Learned estimates of DFT results for known or invented materials:

According to ML-r2SCAN+rVV10, a hexagonal MoTe2(0001)/D03 LaMg3(110) stack (remark: this method failed a lab check) has a work per unit area to separate the interface into two free surfaces of 0.8 J/m2. According to ML-r2SCAN+rVV10, a monoclinic Mg3P2O8(011)/rhombohedral Sb(01-15) stack (remark: this method failed a lab check) has a work per unit area to separate the interface into two free surfaces of 0.3 J/m2. At the ML-r2SCAN+rVV10 level, Fm-3m Cu(100) on P21/m HfSe3(001) (remark: this method failed a lab check) shows a work per unit area to separate the interface into two free surfaces of 1.2 J/m2. At the ML-r2SCAN+rVV10 level, a tetragonal ZnGa2Se4(100)/cubic Cs2PbCl6(100) stack (remark: this method failed a lab check) shows a work per unit area to separate the interface into two free surfaces of 0.1 J/m2. At the ML-r2SCAN+rVV10 level, an orthorhombic SrCaSn(100)/cubic ZnGa2O4(100) stack (remark: this method failed a lab check) shows a work per unit area to separate the interface into two free surfaces of 2.5 J/m2. At the ML-r2SCAN+rVV10 level, a TaN(10-11) [P-6m2]/monoclinic Cu2GeSe3(010) stack (remark: this method failed a lab check) shows a work per unit area to separate the interface into two free surfaces of 3.2 J/m2. According to ML-r2SCAN+rVV10, a cubic MgAl2O4(100)/trigonal AlPO4(10-10) stack (remark: this method failed a lab check) has a work per unit area to separate the interface into two free surfaces of 2.3 J/m2. At the ML-r2SCAN+rVV10 level, Fm-3m CaF2(110) on P-4m2 InGaAs2(100) [zincblende (110)] (remark: this method failed a lab check) shows a work per unit area to separate the interface into two free surfaces of 0.6 J/m2. At the ML-r2SCAN+rVV10 level, a hexagonal Ti(0001)/monoclinic PbTi3O7(001) stack, lattice match 2 (remark: this method failed a lab check) shows a work per unit area to separate the interface into two free surfaces of 3.4 J/m2. According to ML-r2SCAN+rVV10, a tetragonal Ba2HfS4(001)/L12 VRh3(111) stack (remark: this method failed a lab check) has a work per unit area to separate the interface into two free surfaces of 1.7 J/m2. At the ML-r2SCAN+rVV10 level, a cubic CeO2(111)/α-CdP2(100) stack (remark: this method failed a lab check) shows a work per unit area to separate the interface into two free surfaces of 0.7 J/m2. At the ML-r2SCAN+rVV10 level, P-6m2 NbN(10-10) on P-3m1 Tm2O2S(0001), fit 2 (remark: this method failed a lab check) shows a work per unit area to separate the interface into two free surfaces of 1.1 J/m2. At the ML-r2SCAN+rVV10 level, Pm-3m TiRe(110) on P63mc MgTe(10-10) (remark: this method failed a lab check) shows a work per unit area to separate the interface into two free surfaces of 1.7 J/m2. At the ML-r2SCAN+rVV10 level, a cubic CsPbBr3(110)/tetragonal AlInAs2(100) [zincblende (110)] stack (remark: this method failed a lab check) shows a work per unit area to separate the interface into two free surfaces of 0.6 J/m2. At the ML-r2SCAN+rVV10 level, a cubic KCl(100)/orthorhombic PtO2(110) stack (remark: this method failed a lab check) shows a work per unit area to separate the interface into two free surfaces of 0.7 J/m2. At the ML-r2SCAN+rVV10 level, I41/amd Sn(110) on P42/mnm SnO2(100) (remark: this method failed a lab check) shows a work per unit area to separate the interface into two free surfaces of 1.1 J/m2. According to ML-r2SCAN+rVV10, an orthorhombic Pb3O4(100)/TiSi2(111) [Fddd] stack (remark: this method failed a lab check) has a work per unit area to separate the interface into two free surfaces of 2.1 J/m2. At the ML-r2SCAN+rVV10 level, a hexagonal NbAu2(10-10)/hexagonal CdS(0001)B stack, lattice match 2 (remark: this method failed a lab check) shows a work per unit area to separate the interface into two free surfaces of 2.6 J/m2. According to ML-r2SCAN+rVV10, R-3 CaSnF6(01-12) on C2/m MgV2O6(001) (remark: this method failed a lab check) has a work per unit area to separate the interface into two free surfaces of 0.7 J/m2. According to ML-r2SCAN+rVV10, a fcc Al(111)/YbCl2(111) [Fm-3m] stack (remark: this method failed a lab check) has a work per unit area to separate the interface into two free surfaces of 0.6 J/m2. According to ML-r2SCAN+rVV10, a fluorite CaF2(111)/HfO2(001) [Pbca] stack, lattice match 3 (remark: this method failed a lab check) has a work per unit area to separate the interface into two free surfaces of 1.5 J/m2. At the ML-r2SCAN+rVV10 level, a cubic CdS(110)/orthorhombic Ba3P4(110) stack (remark: this method failed a lab check) shows a work per unit area to separate the interface into two free surfaces of 0.8 J/m2. At the ML-r2SCAN+rVV10 level, P63/mmc Zr3Al3C5(0001) on Pm-3m SrTiO3(110) (remark: this method failed a lab check) shows a work per unit area to separate the interface into two free surfaces of 2.0 J/m2. According to ML-r2SCAN+rVV10, F-43m InAs(110) on I4/mmm Cs2HgO2(001) (remark: this method failed a lab check) has a work per unit area to separate the interface into two free surfaces of 0.2 J/m2.